A fitted model's guesses for known or invented materials.

ML-DFT (r2SCAN) gives the (201) surface of Y4N3 [C2/m] an E_surf of 1.33 J m-2.